Surrogate-model predictions

{"compound": "α-Al2O3", "system": "nearest-neighbour pair of a single Be interstitial and Sr at a site normally held by Al", "method": "estimated HSE06", "binding energy (positive if they attract) (between neutral defects) [eV]": 4.84}
{"compound": "wurtzite GaN", "system": "complex of substitutional Ta on the Ga sublattice and a Na atom at an interstitial site", "method": "estimated HSE06", "fixed-charge binding energy for Ta_Ga(0) + Na_i(+1) → Ta_Ga–Na_i(+1) [eV]": 0.28}
{"compound": "rutile SnO2", "system": "Cr interstitial, q = +2", "method": "ML-predicted HSE06", "activation energy for migration [eV]": 0.82}
{"compound": "SiC", "space_group": "P63mc", "system": "migration of interstitial tantalum, 4H, charge +4", "method": "ML-r2SCAN", "long-range migration barrier [eV]": 2.06}
{"compound": "SiO2", "space_group": "P3221", "system": "diffusing Se interstitials, q = 0, α-quartz", "method": "ML-predicted r2SCAN", "kinetic barrier to long-range diffusion [eV]": 0.73}
{"compound": "zinc-blende GaSb", "system": "La on interstitial sites carrying total charge +3", "method": "ML-r2SCAN", "energy barrier for diffusion (excluding formation) [eV]": 1.43}
{"compound": "rutile TiO2", "system": "La_Ti-V_O complex", "method": "surrogate HSE06", "binding energy (positive if they attract) (La_Ti(-1) + v_O(+2) → La_Ti–v_O(+1)) [eV]": 0.39}
{"compound": "o-HfO2", "space_group": "Pca21", "system": "W-on-Hf substitution immediately neighbouring P substituting for Hf", "method": "ML-estimated HSE06", "remark": "shallow levels aren't counted", "thermodynamic +1/-1 level above the valence band [eV]": 4.19}
{"compound": "Cu2O", "space_group": "Pn-3m", "system": "interstitial N diffusion, cuprite, charge +1", "method": "ML-estimated HSE06", "migration barrier [eV]": 1.38}
{"compound": "InGaZnO4", "space_group": "P2/m", "system": "germanium on the gallium site paired with a P_O substitution, an ordered alloy", "method": "ML-predicted HSE06", "remark": "shallow levels aren't counted", "transition level above valence band (+4/+2) [eV]": 0.93}
{"compound": "BAs", "space_group": "F-43m", "system": "Pd migration by the interstitial mechanism, zinc-blende, charge +2", "method": "surrogate r2SCAN", "long-range migration barrier [eV]": 1.61}
{"compound": "2H-MoS2", "space_group": "P63/mmc", "system": "complex of F on the S site and Y substituting for Mo", "method": "surrogate HSE06", "remark": "shallow levels aren't counted", "ε(-1/-2) above the valence band maximum [eV]": 1.14}